a-Ge8As13S79 (at.%) | ML-DFT-r2SCAN (remark: a learned potential made the glass) | dielectric constant κ (static) 5.92
amorphous Al70Zr23Se7 oxide | ML-DFT-r2SCAN (remark: a learned potential made the glass) | dielectric constant κ (static) 12.0
a-(Y2O3)0.37(SrO)0.479(HfO2)0.151 | ML-DFT-r2SCAN (remark: a learned potential made the glass) | dielectric constant κ (static) 16.5
amorphous C38Sn32Zn30 oxide | ML-DFT-r2SCAN (remark: a learned potential made the glass) | dielectric constant κ (static) 10.9
a-(Al2O3)0.77(Ta2O5)0.23 | ML-DFT-r2SCAN (remark: a learned potential made the glass) | dielectric constant κ (static) 10.8
amorphous Ge27As5Se68 | ML-DFT-r2SCAN (remark: a learned potential made the glass) | dielectric constant κ (static) 8.1
amorphous Zr59Pd36Li5 oxide | ML-DFT-r2SCAN (remark: a learned potential made the glass) | dielectric constant κ (static) 20.4
amorphous Ti31As28Al28Lu13 oxide | ML-DFT-r2SCAN (remark: a learned potential made the glass) | dielectric constant κ (static) 13.0
amorphous La60Ca40 oxide | ML-DFT-r2SCAN (remark: a learned potential made the glass) | dielectric constant κ (static) 21.3
amorphous Fe68Ga21Si11 oxide | ML-DFT-r2SCAN (remark: a learned potential made the glass) | dielectric constant κ (static) 12.2
amorphous Ti69Nb16Ga11Zr4 oxide | ML-DFT-r2SCAN (remark: a learned potential made the glass) | dielectric constant κ (static) 27.2
a-(B2O3)0.543(MgO)0.425(P2O5)0.031 | ML-DFT-r2SCAN (remark: a learned potential made the glass) | dielectric constant κ (static) 5.24